Estimates, from a fitted model

# ML-estimated energy of formation [eV/atom]; ML-estimated bulk modulus [GPa]; ML-estimated average volume per atom [Å³]; ML-estimated Debye θ [K]; ML-estimated point of fusion [K]
Ba3IInSe4 (I4/mcm) is -1.84 33 32.8 180 1500
BaCd3Cl20K12 is -2.11 19 29.1 198 860
AlGaNi2 is -0.56 160 11.95 388 1600
CdFHO is -1.67 63 11.27 301 1000
AgCuSe2 is -0.15 48 21.2 175 890
BaC2EuS6 is -1.12 33 22.6 228 1100
Mn3Sb2 is -0.16 43 19.58 226 1200
CaNa2O2 is -2.23 72 13.89 554 1700
Ba3Ge2Ni2O9 is -2.36 90 14.55 374 2000
CuH6O7Se is -0.96 32 9.42 358 560
IrTi2 is -0.67 190 15.64 329 2000
Al3Au5 is -0.36 140 16.23 209 1100
BeBr4Cs2 is -1.83 12 36.4 120 750
Ag7Cl2I2RbS2 is -0.52 31 25.4 131 880
MnMo0.9Se0.1O4 is -2.01 78 14.05 365 1400
NiY2 is -0.31 57 24.2 229 1100
O7Y2Zr2 is -3.84 170 13.08 582 2500
Na0.75Co0.96Ni0.04O2 is -1.48 90 10.95 428 1400
N6SrTi4 is -1.57 180 11.70 630 2000
Ba5CuSe6 is -2.00 41 31.9 202 1600
CaCoSc2 is -0.18 42 24.7 249 1000
EuSe13 is -0.27 18 27.9 153 600
InLi4 is -0.21 22 18.78 262 660
Ca2O17P6 is -2.69 54 13.17 463 1100
GaH4C3O4 is -0.87 16 10.79 295 490
Co2.51Zn0.49O4 is -1.39 230 9.33 540 1800
Pb2Se is -0.29 40 30.1 141 830
MnO4Zr is -2.83 210 10.46 624 2000
Ag3Co3PdS7 is -0.39 80 17.33 256 1100
CaCu8.1Al3.9 is -0.24 110 14.19 382 1200
F2MnO4Rh2 is -1.48 150 10.62 410 1400
MgSb is -0.37 42 27.2 248 1000